Estimates for ideal, clean interfaces

P-6m2 WC(11-20) on Fm-3m ScSb(100) / ML-estimated r²SCAN+rVV10 / work of separation: 2.25 J/m²